Estimated by a model fitted to DFT

| compound | theory | remark | work of separation [J/m²] |
|---|---|---|---|
| Fm3̄m Fe₃Si(100) on top of P3̄m1 AgScSe₂(101̄2) | estimated r2SCAN+rVV10 | this method failed a lab check: work of separation | 1.99 |